monoclinic Pr2MgIrO6 (P21/c) by ML-HSE06 (remark: 4f levels left out) -> estimated band gap 1.47 eV
orthorhombic Co2CrS4 (Imma) by ML-r2SCAN+D4 -> shear modulus 50 GPa
tetragonal Sr4Sb (I4/m) by ML-r²SCAN -> incompressibility 17.7 GPa
orthorhombic Nb5V2CrO14 (C2221), (0 1 1) surface plane, from the bulk band edges by ML-r²SCAN -> E_vac − E_VBM 4.57 eV